| compound | symmetry | method | predicted band gap [eV] |
|---|---|---|---|
| orthorhombic K4Li2SnGe2Se8 | Pnma, #62 | ML-DD-r2SCANH with spin-orbit coupling | 3.0 |
| orthorhombic LaIn3O6 | Pca21, #29 | ML-hybrid DFT (HSE06) | 2.9 |
| monoclinic NaInSnO4 | P21/c, #14 | ML-hybrid DFT (HSE06) | 3.4 |
| RbBaF4·H2O | C2/c | ML-hybrid DFT (HSE06) | 7.4 |